| crystal | theory | remark | Young's modulus E [GPa] |
|---|---|---|---|
| melt-quenched amorphous silicon zirconium oxide (Si0.57Zr0.43O2) | ML-r²SCAN+rVV10 | a learned potential made the glass | 81 |
| melt-quenched amorphous lanthanum yttrium scandium aluminum oxide (La0.64Y0.21Sc0.11Al0.04O1.5) | ML-r²SCAN+rVV10 | a learned potential made the glass | 88 |